crystal, space group, system, method, remark, result
amorphous Ge₀.₁₃Se₀.₅₅S₀.₃₂, -, -, ML-r2SCAN+rVV10, a learned potential made the glass, density 3.51 g/cm³
Ag₂AlBSe₄, I4̄, (100) slab, ML-r2SCAN+rVV10, -, surface energy 0.63 J/m²